Machine-learning estimates, not calculations

crystal	functional	remark	result
Pm-3m LaCd (100) on P4_12_12 SiO2 (100)	estimated r2SCAN+rVV10	this method failed a lab check: work of separation	work of separation per unit area 3.12 J/m^2
Pm-3m NbO (100) on P4_2/mnm MgSb2O6 (100)	estimated r2SCAN+rVV10	this method failed a lab check: work of separation	work of separation per unit area 3.83 J/m^2
CuZn (110)/ZrO2-terminated BaZrO3 (001) (cubic perovskite structure)	estimated r2SCAN+rVV10	this method failed a lab check: a work of adhesion's change between two substrates	interface separation energy 0.99 J/m^2
Pa-3 PtAs2 (110) on I4/mcm SrS2 (112)	estimated r2SCAN+rVV10	-	work of separation per unit area 1.11 J/m^2
P-6m2 ZrTe (11-20) on Cmcm CrB (111)	estimated r2SCAN+rVV10	-	work of separation per unit area 2.29 J/m^2
R-3m PtCoO2 (11-20) on Pbcn AlTaO4 (010)	estimated r2SCAN+rVV10	this method failed a lab check: work of separation	work of separation per unit area 1.87 J/m^2
P2/c YTaO4 (001) on Cm AlGa3N4 (010) [wurtzite (11-20)]	estimated r2SCAN+rVV10	-	work of separation per unit area 2.41 J/m^2
Be (0001)/Hf-terminated SrHfO3 (010) (orthorhombic perovskite structure)	estimated r2SCAN+rVV10	this method failed a lab check: a work of adhesion's change between two substrates	interface separation energy 1.17 J/m^2
Ce(111) on VN(110) (rock salt structure)	estimated r2SCAN+rVV10	this method has passed no lab check, and failed one on pairs that react	interface separation energy 3.81 J/m^2
I4/mmm Pt2Si(101) on I41/amd TiO2(101)	estimated r2SCAN+rVV10	this method failed a lab check: work of separation	work of separation per unit area 0.66 J/m^2
P42/mnm CoGa3(001) on Im-3m V(100)	estimated r2SCAN+rVV10	-	work of separation per unit area 4.03 J/m^2
P4mm PbTiO3 (210) on R-3m RbTbS2 (10-14)	estimated r2SCAN+rVV10	-	work of separation per unit area 1.27 J/m^2